Learned estimates of DFT results for materials that may not exist.

Task: estimate the ML-r2SCAN+rVV10 result for the (110) surface of NaPb2BiSe4 in P4/mmm.
Answer: work function Φ 4.2 eV

Q: What does ML-r²SCAN give for the (130) surface plane of Zr15U2B12C8 in C2/c?
A: The work function Φ is 3.4 eV.